Surrogate-model predictions for possibly hypothetical materials (not first-principles results)

We ran ML-r²SCAN on Ti<sub>9</sub>Zn<sub>3</sub>Ga<sub>2</sub>C<sub>4</sub> (No. 187) and found that its E<sub>f</sub> is -0.67 eV per atom. When Ba3Cu2Ni (P4/mmm) is calculated with ML-r²SCAN, the E<sub>f</sub> is 0.11 eV per atom. We ran ML-r²SCAN on Cs<sub>4</sub>Li<sub>7</sub>Cu<sub>3</sub>SnTe<sub>9</sub> (No. 143) and found that its E<sub>f</sub> is -0.93 eV per atom. We ran ML-r²SCAN+U on Ac<sub>2</sub>Pu<sub>2</sub>O<sub>7</sub> (No. 227) and found that its E<sub>f</sub> is -3.64 eV per atom. When USeS<sub>2</sub> (No. 11) is calculated with ML-vdW-DF3-opt2, the E<sub>f</sub> is -1.13 eV per atom. We ran ML-r²SCAN+rVV10 on SrIr<sub>2</sub>As<sub>2</sub> (No. 129) and found that its E<sub>f</sub> is -0.66 eV per atom. When La<sub>4</sub>Cu<sub>3</sub>WO<sub>12</sub> (No. 14) is calculated with ML-r²SCAN+U, the E<sub>f</sub> is -2.67 eV per atom. When KRb₂Hf₃In₃O₁₂ (P3m1, no. 156) is calculated with ML-r²SCAN, the E<sub>f</sub> is -2.62 eV per atom.